Formula; Theory; Remark; Valence band discontinuity ΔEv (positive if higher in the first layer) [eV]
Ga0.625In0.375P/In0.0625Al0.9375As0.9375Sb0.0625, pseudomorphic on GaAs(110); ML-HSE06+SOC; this method failed a lab check; -0.1